Surrogate-model predictions for materials that may not exist (not simulated directly):

With ML-r2SCAN+rVV10, we obtain for bilayer Sb2S2O (remark: this method failed a lab check) an interlayer separation energy of 0.352 J m⁻².
With ML-r2SCAN+rVV10 with HSE06 band edges, we obtain for Fm-3m BaF2(110) on Pnma PbBr2(100) a hole barrier from BaF<sub>2</sub> into PbBr<sub>2</sub> of -1.13 eV.
Calculations on CsMnF4 (P21/c) with ML-r2SCAN+U and HSE06 yield an optical dielectric constant of 2.37.
With ML-r²SCAN, we obtain for trirubidium arsenate (P6<sub>3</sub>) (for T = 300 K) a κ<sub>L</sub> (isotopically pure) of 0.64 W/(m K).
With ML-r²SCAN, we obtain for Ag1 Ni1 Zn6 (Pmm2) a Drude plasma frequency of 7.23 eV.
With ML-r²SCAN, we obtain for Ga in the W matrix (T = 650 K) a free energy of grain boundary segregation of -1.00 eV.
With ML-r2SCAN, quasi-harmonic to first order, we obtain for Ca3In2O6 (Pnma) a mean linear thermal expansion coefficient at 300 K from r2SCAN of 11.2 ×10⁻⁶ K⁻¹.
With ML-PBEsol, we obtain for TaZn6Fe5Pt9 (Pm) an intrinsic resistivity at 300 K of 28.2 micro-ohm cm.
Calculations on B6 Ce9 Cr4 N6 Ni6 O9 (R3m) with ML-r²SCAN yield a Drude plasma frequency of 1.17 eV.
Calculations on Cd2 Ga6 Ge3 Mg1 P12 (P3m1) (temperature: 300) with ML-r²SCAN yield an isotopically pure average lattice thermal conductivity at 300 K (r2SCAN, BTE) of 22.2 W/(m K).
Calculations on the KTa<sub>0.25</sub>Sb<sub>0.75</sub>O<sub>3</sub>/SrTiO<sub>3</sub> interface on BiGaO<sub>3</sub>(001) with an ML model of a dielectric-dependent hybrid + spin-orbit coupling (remark: this method failed a lab check) yield an electron barrier from KTa<sub>0.25</sub>Sb<sub>0.75</sub>O<sub>3</sub> into SrTiO<sub>3</sub> of 0.85 eV.
Calculations on Fe3 Lu2 P5 (P4/mnc) with ML-r²SCAN yield an estimated band gap of 0.00 eV.